Surrogate-model predictions

According to ML-estimated r2SCAN+rVV10, hexagonal Ti5Si3 (10-10) deposited on cubic YPd3 (111) has an interfacial work of separation of 3.49 J m⁻².
According to ML-estimated r2SCAN+rVV10, orthorhombic YGe3 (021) deposited on trigonal CaZn2As2 (0001) (remark: this method failed a lab check: work of separation) has an interfacial work of separation of 1.02 J m⁻².
At the ML-estimated r2SCAN+rVV10 level, cubic BaSnO3 (100) deposited on orthorhombic RbO (001) shows an interfacial work of separation of 0.75 J m⁻².
According to ML-estimated r2SCAN+rVV10, hexagonal Ti (0001) deposited on orthorhombic Ca3VN3 (100) (remark: this method failed a lab check: work of separation) has an interfacial work of separation of 1.89 J m⁻².
According to ML-estimated r2SCAN+rVV10, β′-TaRu (101) deposited on tetragonal Pd4S (100) has an interfacial work of separation of 4.61 J m⁻².
At the ML-estimated r2SCAN+rVV10 level, tetragonal MoSi2 (001) deposited on cubic BaSnO3 (100) (remark: this method failed a lab check: work of separation) shows an interfacial work of separation of 2.3 J m⁻².
At the ML-estimated r2SCAN+rVV10 level, rhombohedral NaTlO2 (10-14) deposited on orthorhombic Au2O3 (100) shows an interfacial work of separation of 0.96 J m⁻².
According to ML-estimated r2SCAN+rVV10, rhombohedral ZnTiO3 (0001) deposited on layered LiNbO2 (0001) has an interfacial work of separation of 1.79 J m⁻².
At the ML-estimated r2SCAN+rVV10 level, orthorhombic PdGe (011) deposited on orthorhombic Pd3S (001) shows an interfacial work of separation of 2.7 J m⁻².
At the ML-estimated r2SCAN+rVV10 level, orthorhombic Pt2Ge3 (100) deposited on SiC (111)A (F-43m) (remark: this method failed a lab check: work of separation) shows an interfacial work of separation of 3.64 J m⁻².
According to ML-estimated r2SCAN+rVV10, orthorhombic Bi2TeO5 (100) deposited on stannite Ag2ZnSnS4 (001) has an interfacial work of separation of 0.46 J m⁻².
At the ML-estimated r2SCAN+rVV10 level, R-3m Sb(01-15) on P6222 TaGe2(0001) shows an interfacial work of separation of 1.28 J m⁻².
According to ML-estimated r2SCAN+rVV10, cubic LaPt2 (110) deposited on orthorhombic CaTiO3 (001) (remark: this method failed a lab check: work of separation) has an interfacial work of separation of 1.66 J m⁻².
According to ML-estimated r2SCAN+rVV10, monoclinic Lu2WO6 (001) deposited on cubic In2O3 (110) has an interfacial work of separation of 2.58 J m⁻².
At the ML-estimated r2SCAN+rVV10 level, La(001) on O-ended PdCoO2(0001) (delafossite structure) (remark: this method has passed no lab check, and failed one on pairs that react) shows an interfacial work of separation of 5.23 J m⁻².
According to ML-estimated r2SCAN+rVV10, Pm-3m SmRh(100) on P4/nmm PrSF(001) (remark: this method failed a lab check: work of separation) has an interfacial work of separation of 1.95 J m⁻².
At the ML-estimated r2SCAN+rVV10 level, cubic ScAl3 (100) deposited on hexagonal PtSb (10-10) shows an interfacial work of separation of 1.62 J m⁻².
According to ML-estimated r2SCAN+rVV10, P42/n Zr3Ge(100) on Fm-3m Th(100) has an interfacial work of separation of 2.57 J m⁻².
According to ML-estimated r2SCAN+rVV10, tetragonal Cr5B3 (101) deposited on orthorhombic K2PtS2 (011) (remark: this method failed a lab check: work of separation) has an interfacial work of separation of 1.35 J m⁻².
According to ML-estimated r2SCAN+rVV10, rhombohedral AgInO2 (01-12) deposited on tetragonal Ga2AsP (100) [zincblende (110)] has an interfacial work of separation of 0.89 J m⁻².
According to ML-estimated r2SCAN+rVV10, rhombohedral NiS (11-20) deposited on fcc Ag (100) has an interfacial work of separation of 1.45 J m⁻².
At the ML-estimated r2SCAN+rVV10 level, P-3m1 Sc2C(0001) on Fm-3m Rb2O(111) (remark: this method failed a lab check: work of separation) shows an interfacial work of separation of 0.5 J m⁻².
At the ML-estimated r2SCAN+rVV10 level, cubic YbHg (111) deposited on orthorhombic Zr3AlN (010) shows an interfacial work of separation of 2.61 J m⁻².
At the ML-estimated r2SCAN+rVV10 level, fcc Pt (111) deposited on orthorhombic Ca3VN3 (100) (remark: this method failed a lab check: work of separation) shows an interfacial work of separation of 2.11 J m⁻².